Machine-learning estimates, not calculations

ML-estimated r2SCAN+rVV10 run on YSb(100) (Fm-3m) on top of CaBr2(100) (Pnnm) (remark: this method failed a lab check: work of separation) finished: interfacial work of separation = 0.58 J m⁻²